Learned estimates of DFT results for possibly hypothetical materials:

amorphous Co63Al37 oxide / ML-r2SCAN+rVV10 (remark: a learned potential made the glass) / ρ 4.61 g/cm³